Machine-learning estimates, not calculations

crystal	system	method	result
sinoite (Si2N2O)	complex of silver at a silicon site and rhenium on the silicon site	estimated HSE06	association energy for Ag_Si(-2) + Re_Si(+1) → Ag_Si–Re_Si(-1) 2.06 eV
zinc-blende ZnS	Y_Zn substitutional defect immediately neighbouring the Mg-on-Zn substitution	ML-HSE06	binding energy (positive if they attract) (Mg_Zn(0) + Y_Zn(+1) → Mg_Zn–Y_Zn(+1)) 0.07 eV